Rough figures, taken from calculations and perturbed at random

theta-Al$_{2}$O$_{3}$, Si incorporated on the Al sublattice adjacent to Si incorporated on the Al sublattice / approximate HSE06 hybrid DFT / transition level above valence band (0/-2) 6.11 eV